Machine-learning estimates, not calculations

3C-silicon carbide (F-43m), Mn_Si-N_i associate / ML-predicted hybrid DFT (HSE06) / binding energy Eb for (Mn_Si–N_i)′ formed from Mn_Si′ + N_i× (energy released on pairing) 1.36 eV
c-indium oxide, S_O-Si_In associate / ML-estimated hybrid DFT (HSE06) / binding energy Eb for neutral defects (energy released on pairing) 0.58 eV
baddeleyite (zirconia), C_Zr-Ni_i associate / estimated hybrid DFT (HSE06) / binding energy Eb for Fermi energy at mid-gap (energy released on pairing) 1.68 eV
wurtzite beryllium oxide (P63mc), Nb_Be-V_Be associate / ML-predicted hybrid DFT (HSE06) (remark: shallow levels aren't counted) / trap depth Ec − Et (0/+) 5.94 eV
alpha-alumina (R-3c), Mo_Al-Cl_i associate / ML-predicted hybrid DFT (HSE06) / binding energy Eb for neutral defects (energy released on pairing) 1.53 eV
YOF (yttrium oxyfluoride) (R-3m), Cd interstitial migration, rhombohedral, q = +2 / estimated DFT (r2SCAN) / migration barrier 1.65 eV
cubic Y2O3 (Ia-3), In on Y's site next to P on Y's site / ML-predicted hybrid DFT (HSE06) (remark: shallow levels aren't counted) / trap level Et − Ev (2-/0) 4.69 eV
quartz (silica) (P3221), Sc_Si-Y_Si associate / estimated hybrid DFT (HSE06) (remark: shallow levels aren't counted) / trap level Et − Ev (-/0) 2.02 eV
monoclinic hafnium oxide (P21/c), Mn_Hf-Se_O associate / ML-hybrid DFT (HSE06) (remark: shallow levels aren't counted) / trap level Et − Ev (3+/4+) 1.05 eV
diamond cubic silicon, Ga_Si-Pd_Si associate / ML-estimated hybrid DFT (HSE06) (remark: shallow levels aren't counted) / trap level Et − Ev (-/0) 0.78 eV
β-gallium oxide (C2/m), P_O-Ti_Ga associate / ML-hybrid DFT (HSE06) (remark: shallow levels aren't counted) / trap level Et − Ev (2+/4+) 1.5 eV
beta-silicon nitride, C_Si-Cr_i associate / ML-estimated hybrid DFT (HSE06) / binding energy Eb for (C_Si–Cr_i)× formed from C_Si× + Cr_i× (energy released on pairing) 2.53 eV
wurtzite gallium nitride (P63mc), Na_Ga-P_N associate / ML-predicted hybrid DFT (HSE06) / binding energy Eb for neutral defects (energy released on pairing) 1.15 eV
ordered Hf0.5Zr0.5O2 (Pc), Sc_Hf-O_i associate, modeled as an ordered alloy / estimated hybrid DFT (HSE06) (remark: shallow levels aren't counted) / trap depth Ec − Et (3-/-) 3.12 eV
sphalerite zinc selenide, Sc_Zn-Cl_i associate / ML-predicted hybrid DFT (HSE06) / binding energy Eb for (Sc_Zn–Cl_i)× formed from Sc_Zn• + Cl_i′ (energy released on pairing) 0.69 eV
InGaZnO4 (IGZO) (P2/m), B_In-W_In associate, modeled as an ordered alloy / ML-hybrid DFT (HSE06) (remark: shallow levels aren't counted) / trap level Et − Ev (2+/3+) 2.16 eV
cubic diamond (carbon), P_C-Cr_i associate / ML-predicted hybrid DFT (HSE06) (remark: shallow levels aren't counted) / trap level Et − Ev (0/+) 3.26 eV
ZB indium phosphide, Ga_P-I_P associate / ML-predicted hybrid DFT (HSE06) / binding energy Eb for Fermi energy at the conduction band edge (energy released on pairing) 0.82 eV
TiO2 (titanium dioxide) (I41/amd), Co interstitial migration, anatase, q = +2 / estimated DFT (r2SCAN) / migration barrier 0.79 eV